Task: estimate the ML-RPBE result for the (111) surface of Ce3Hf9Mn2Bi4 (Pbcn).
Answer: RPBE ΔE_ads(*N) -2.70 eV

Q: What does ML-DFT (r2SCAN) give for the Bi impurity in Ni at T = 900 K?
A: The grain boundary segregation free energy is -1.13 eV.

Q: What does ML-r²SCAN+rVV10 give for amorphous Si18Te48S34 (remark: a learned potential made the glass)?
A: The energy of formation from the elements is -0.24 eV/atom.

Task: estimate the ML-DFT (r2SCAN) result for orthorhombic Sr₃Ge₂Si₂ (Immm) (remark: without LO-TO splitting).
Answer: top zone-centre optical mode 384 cm-1

Q: What does ML-r²SCAN+rVV10 give for Bi4IBr2ClO4 (P-1) (temperature: 300)?
A: The average LTC at 300 K excluding isotope scattering, from r2SCAN Boltzmann transport calculations is 1.26 W/(m K).

Q: What does ML-HSE06 on a learned potential's paths give for O migration by the vacancy mechanism in Fe3GaO6 (Ia-3) (charge: -2, path: the easiest)?
A: The migration energy is 0.94 eV.

Q: What does ML-r²SCAN+rVV10 give for triclinic LiMg₄In₂AgSe₈ (P1)?
A: The rigidity modulus is 14.8 GPa.

Q: What does ML-r²SCAN+rVV10 give for triclinic TeBr₂(001) surface (P1)?
A: The specific surface energy is 0.14 J/m^2.

Task: estimate the ML-r²SCAN+rVV10 with HSE06 band edges result for monolayer ZrSe2 on TiN(100) (remark: this method failed a lab check).
Answer: ΦBn 0.18 eV

Task: estimate the ML-hybrid DFT (HSE06) result for hexagonal SrCa₂F₆ (P-6).
Answer: optical dielectric constant 2.23

Q: What does ML-DFT (r2SCAN) give for monoclinic TbYO₂(OH)₂ (Pm)?
A: The formation energy is -2.84 eV/atom.

Q: What does ML-r²SCAN+rVV10 give for a KSmS₂ (10-14)/CaSe (100) stack, lattice match 2 (remark: this method failed a lab check)?
A: The work of separation is 0.66 J/m^2.

Q: What does ML-r²SCAN+rVV10 give for hexagonal Ta₂Si₆Te₉Se₉ (P6₃/mmc)?
A: The predicted bandgap energy is 0.63 eV.

Q: What does ML-hybrid DFT (HSE06) give for La on Hg's site in MgHgSi2P4 (I-4) (remark: further charges may be stable)?
A: The (+1/0) CTL above the VBM is 2.03 eV.

Task: estimate the ML-r²SCAN with HSE06 band edges result for a W-for-Te substitution (W_Te) in monoclinic BaSrTeP₂O₉ (P2₁/m) (remark: further charges may be stable).
Answer: (0/-1) CTL above the VBM 4.19 eV

Q: What does ML-DFT (r2SCAN) give for trigonal Ti₂WRu (P3m1)?
A: The bulk modulus K is 213 GPa.